ML-r²SCAN predicts that As2 Co2 Tl1 [#139] has a predicted band-gap energy of 0.00 eV. ML-HSE gives a vacant O site in Ca4 Cl6 O1 [#186] (remark: further charges may be stable) a (+/0) charge transition level above the VBM of 4.10 eV. ML-HSE gives amorphous 47.8MgO–43.5SiO2–8.7Ta2O5 (mol%) (remark: a learned potential made the glass) a predicted gap with tail states of 5.27 eV. ML-r²SCAN gives the Pt_In–In_Pt double antisite in Ga4 In1 La2 Pt3 [#115] (charge: 0) a formation energy of a pair of neighbouring anti-site defects of 0.15 eV. ML-r2SCAN with HSE06 band edges predicts that ReSi on InP(001) (remark: this method failed a lab check) has an n-type Schottky barrier of 0.39 eV. ML-r2SCAN with HSE06 band edges gives a Pm atom occupying a Ba lattice site in Ba1 Ga1 Nd1 O4 [#19] (in the growth that favours it most) (remark: further charges may be stable) a defect formation energy at mid-gap of 0.07 eV. ML-r²SCAN gives As2 O6 Pd1 [#53] an effective mass of holes of 6.1 m_e. ML-r²SCAN predicts that Al1 O6 Pd2 [#136] has a modulus of rigidity (G) of 97 GPa. ML-r²SCAN gives HfRu on AlP(110) a specific interfacial energy of 1.15 J/m^2. ML-r2SCAN+rVV10 with HSE06 band edges gives a film of tetragonal CaZnF4(101) on trigonal HfS2(0001) a valence-band offset (CaZnF4 minus HfS2) of -2.17 eV. ML-r²SCAN predicts that Be4MgRe2O12 [R-3m] (remark: without LO-TO splitting) has a highest phonon wavenumber at q = 0 (without LO–TO splitting) of 1057 cm-1. ML-r2SCAN+rVV10 gives amorphous 48.2Ta2O5–30.4Al2O3–21.4TiO2 (mol%) (remark: a learned potential made the glass) an energy of formation ΔEf of -3.11 eV atom⁻¹.